Estimates for ideal, clean interfaces

Co2MnSi(111)/Pt(100) interface
functional: surrogate r2SCAN+rVV10
work of interfacial separation: 4.99 J/m^2

RhSi(110)/LaSb(100) interface
functional: surrogate r2SCAN+rVV10
work of interfacial separation: 1.51 J/m^2